Estimated by a model fitted to DFT

{"formula": "cubic Y2O3", "sg": "Ia-3", "case": "1NN complex of a single C atom replacing Y with Ge substituting for Y", "xc": "ML-HSE06", "binding energy of the complex formed via C_Y(-3) + Ge_Y(-1) → C_Y–Ge_Y(-4) [eV]": 1.09}
{"formula": "hexagonal La2O3", "case": "+3 state of the Y interstitial", "xc": "ML-r2SCAN", "migration barrier [eV]": 1.61}
{"formula": "m-HfO2", "case": "1NN complex of In on the Hf sublattice with C at a site normally held by Hf", "xc": "ML-estimated HSE06", "remark": "shallow levels aren't counted", "transition level above valence band (0/-1) [eV]": 1.16}
{"formula": "4H-SiC", "case": "extra, interstitial F atom beside a vacant C site", "xc": "ML-HSE06", "remark": "shallow levels aren't counted", "+2/+1 level, VBM-referenced [eV]": 0.5}
{"formula": "fluorite CaF2", "case": "F interstitial immediately neighbouring Cr at an interstitial site", "xc": "estimated HSE06", "remark": "shallow levels aren't counted", "0/-1 level relative to the VBM [eV]": 6.9}
{"formula": "diamond cubic Si", "case": "Sb occupying one Si site as a nearest neighbour of Nb occupying one Si site", "xc": "ML-HSE06", "fixed-charge binding energy for Nb_Si(0) + Sb_Si(+1) + e⁻ → Nb_Si–Sb_Si(0) [eV]": 0.36}
{"formula": "zinc-blende GaP", "case": "nearest-neighbor pair of a Mn atom at an interstitial site and Se in place of one P atom", "xc": "ML-estimated HSE06", "pair binding energy at total charge +1 [eV]": 0.08}
{"formula": "rutile TiO2", "sg": "P42/mnm", "case": "In_Ti substitutional defect adjacent to the Nb-on-Ti substitution", "xc": "ML-HSE06", "neutral-state association energy [eV]": 2.91}